| Compound | Functional | Remark | Work of separation [J/m²] |
|---|---|---|---|
| film of YZn (100) [Pm-3m] on NiSi2 (111) [Fm-3m] | ML-r²SCAN+rVV10 | this method failed a lab check | 3.01 |
| film of BiSe2 (100) [C2/m] on CrB4 (100) [Pnnm] | ML-r²SCAN+rVV10 | this method failed a lab check | 2.99 |
| P21/c SrNb2O6(010) on P4/nmm CaHBr(001) | ML-r²SCAN+rVV10 | this method failed a lab check | 0.35 |
| film of Cr2AlC (0001) [P63/mmc] on AgCuS (110) [Cmcm] | ML-r²SCAN+rVV10 | this method failed a lab check | 3.12 |
| film of KBr (100) [Fm-3m] on La3TaO7 (001) [Cmcm], fit 2 | ML-r²SCAN+rVV10 | this method failed a lab check | 0.55 |
| film of NbAs2 (001) [C2/m] on Ru (0001) [P63/mmc] | ML-r²SCAN+rVV10 | this method failed a lab check | 4.05 |
| film of CuTe (001) [Pmmn] on Ca4Al6O13 (100) [I-43m] | ML-r²SCAN+rVV10 | this method failed a lab check | 0.26 |
| Pm-3m Cu3Au(100) on P21/c TaON(100) | ML-r²SCAN+rVV10 | this method failed a lab check | 1.61 |
| film of Ca (110) [Fm-3m] on GaAs (110) [F-43m] | ML-r²SCAN+rVV10 | this method failed a lab check | 1.87 |
| film of NiSb (0001) [P63/mmc] on WC (10-11) [P-6m2], fit 4 | ML-r²SCAN+rVV10 | this method failed a lab check | 4.13 |
| film of HfSiO4 (101) [I41/amd] on LiF (100) [Fm-3m] | ML-r²SCAN+rVV10 | this method failed a lab check | 1.02 |
| film of VN (100) [Fm-3m] on Mg2Sn (110) [Fm-3m] | ML-r²SCAN+rVV10 | this method failed a lab check | 0.94 |
| film of PrMg (100) [Pm-3m] on Al2O3 (0001) [R-3c] | ML-r²SCAN+rVV10 | this method failed a lab check | 2.06 |
| Fm-3m CoSi2(110) on P63/mcm Nb5N6(0001) | ML-r²SCAN+rVV10 | this method failed a lab check | 2.44 |
| film of Pd (100) [Fm-3m] on FeAs2 (101) [Pnnm] | ML-r²SCAN+rVV10 | this method failed a lab check | 3.47 |
| P-421m AgYTe2(100) on P4/mmm SrNb4O6(001) | ML-r²SCAN+rVV10 | this method failed a lab check | 0.66 |